| compound | symmetry | system | functional | remark | result |
|---|---|---|---|---|---|
| a-In₀.₅₆Sn₀.₁₉Ba₀.₁₆Sr₀.₀₉O₁.₄₇ | - | - | ML-r2SCAN+rVV10 | a learned potential made the glass | formation energy -2.0 eV atom⁻¹ |
| hexagonal Zn₂Pd₃Y | #191 | (213̄0) surface | ML-r2SCAN | - | specific surface energy 1.5 J/m2 |
| monoclinic TaCdCaAs₃ | #9 | - | ML-HSE06 | - | optical dielectric constant 10 |
| Sm2DyScP2S11 | I41/acd | - | ML-r2SCAN | - | ΔE_f -1.6 eV atom⁻¹ |
| Hf₂Pd/F-terminated diamond(111) metal-semiconductor junction | - | - | ML-r2SCAN | - | interfacial energy γ -4.0 J/m2 |
| Mo₃Ge/diamond(111) metal-semiconductor junction | - | - | ML-r2SCAN with HSE06 band edges | this method failed a lab check | electron Schottky barrier 4.2 eV |
| AlCa on amorphous ZrO2 with 7 O/nm² between them | - | - | ML-r2SCAN | a learned potential made the glass; this method failed a lab check | effective gate work function φ_m,eff 3.5 eV |
| monoclinic C₉H₈MgN₂O₆ | #9 | neutral nitrogen monovacancy, N-rich | ML-r2SCAN | - | formation enthalpy 2.0 eV |
| Ti-Zr amorphous alloy (30 at.% Zr, balance Ti) | - | - | ML-r2SCAN | a learned potential made the glass | formation energy 0.1 eV atom⁻¹ |
| monoclinic PtCuGa₄Ca₂ | #15 | - | ML-r2SCAN | - | Drude plasma frequency calculated with r2SCAN 4.3 eV |
| In0.125Al0.875As/In0.625Al0.25Ga0.125As on InP(001) | - | - | ML-HSE06 with spin–orbit coupling | this method failed a lab check | conduction band offset (In₀.₆₂₅Al₀.₂₅Ga₀.₁₂₅As relative to In₀.₁₂₅Al₀.₈₇₅As) -0.5 eV |
| monoclinic MoNaCsO₄ | #9 | substitutional gadolinium on the sodium site | ML-HSE06 | further charges may be stable; 4f levels left out | (+/0) thermodynamic transition level above the valence band edge 5.3 eV |
| Li₂O(111) with a La(111) overlayer | - | - | ML-r2SCAN+rVV10 with HSE06 band edges | - | electron Schottky barrier 3.5 eV |
| Pnma CaTiO3(100) on F-43m GaAs(111)A, fit 2 | - | - | ML-r2SCAN+rVV10 with HSE06 band edges | - | valence band offset (CaTiO₃ relative to GaAs) -3.7 eV |
| amorphous Al9Te52Ta39 | - | - | ML-r2SCAN+rVV10 | a learned potential made the glass | formation energy -0.3 eV atom⁻¹ |
| SrPbTi2O6 | Fm-3m | (100) surface, from the bulk band edges | ML-r2SCAN | - | ionisation energy 5.1 eV |